Surrogate-model predictions for possibly hypothetical materials:

## Ag2HgSiSe3S in Cm
ML-G0W0 with spin-orbit coupling results
predicted E$_{gap}$: 1.1 eV

## tetragonal SnMnRb$_2$Te$_4$ in I$\bar{4}$2m
ML-DD-RSH-CAM with spin-orbit coupling results
predicted E$_{gap}$: 1.9 eV

## Sc2ZnIr8Rh7 in Immm
ML-hybrid DFT (HSE06) results
predicted E$_{gap}$: 0.0 eV

## orthorhombic PaBa$_2$N$_3$ in Cmcm
ML-hybrid DFT (HSE06) results
predicted E$_{gap}$: 1.6 eV

## Na3In2ScS6 in C2/m
ML-hybrid DFT (HSE06) results
predicted E$_{gap}$: 2.9 eV

## Sr9Sn2Se3S8 in P21/c
ML-hybrid DFT (HSE06) results
predicted E$_{gap}$: 2.1 eV

## orthorhombic Fe$_2$KF$_6$ in Pnma
ML-hybrid DFT (HSE06) results
predicted E$_{gap}$: 1.5 eV

## orthorhombic Na$_2$GeOSe$_2$ in Cmc2$_1$
ML-hybrid DFT (HSE06) results
predicted E$_{gap}$: 3.0 eV

## orthorhombic SnHg$_4$S$_6$ in Ama2
ML-hybrid DFT (HSE06) results
predicted E$_{gap}$: 1.2 eV

## rhombohedral InAg$_2$FrCl$_6$ in R$\bar{3}$
ML-hybrid DFT (HSE06) results
predicted E$_{gap}$: 3.8 eV

## orthorhombic Sr$_5$Te$_6$S$_4$ in Pnma
ML-hybrid DFT (HSE06) results
predicted E$_{gap}$: 1.1 eV

## monoclinic Sr$_3$OSe$_2$ in C2/c
ML-hybrid DFT (HSE06) results
predicted E$_{gap}$: 3.5 eV

## MgNiSe in F-43m
ML-hybrid DFT (HSE06) results
predicted E$_{gap}$: 0.3 eV

## trigonal Al$_2$CdGe$_2$O$_6$ in P$\bar{3}$1m
ML-hybrid DFT (HSE06) results
predicted E$_{gap}$: 3.5 eV

## monoclinic AgGeSbSe$_3$ in P2$_1$/c
ML-hybrid DFT (HSE06) results
predicted E$_{gap}$: 1.3 eV

## triclinic Ba$_{20}$Si$_5$Te$_5$Se$_2$S$_3$ in P1
ML-G0W0 with spin-orbit coupling results
predicted E$_{gap}$: 1.0 eV

## BaCa3Se4 in P63/mmc
ML-hybrid DFT (HSE06) results
predicted E$_{gap}$: 2.7 eV

## tetragonal Fe(MnSe$_4$N$_4$)$_2$·2H$_2$O in I$\bar{4}$2d
ML-hybrid DFT (HSE06) results
predicted E$_{gap}$: 0.6 eV

## orthorhombic Ba$_2$Se$_2$O$_3$ in Pmmn
ML-HSE06+D3 results
predicted E$_{gap}$: 2.6 eV

## Ba3S2Ge4 in C2/m
ML-hybrid DFT (HSE06) results
predicted E$_{gap}$: 0.0 eV

## PaO2(H2PO2)2·H2O in P21/c
ML-hybrid DFT (HSE06) results
predicted E$_{gap}$: 4.5 eV

## Ba4Sr3La2Tc6C18 in C2/m
ML-hybrid DFT (HSE06) results
predicted E$_{gap}$: 0.0 eV

## triclinic C$_{14}$H$_{15}$BrO$_4$S in P$\bar{1}$
ML-hybrid DFT (HSE06) results
predicted E$_{gap}$: 4.5 eV

## orthorhombic Cu$_3$Zr$_7$HfS$_{16}$ in Amm2
ML-hybrid DFT (HSE06) results
predicted E$_{gap}$: 0.0 eV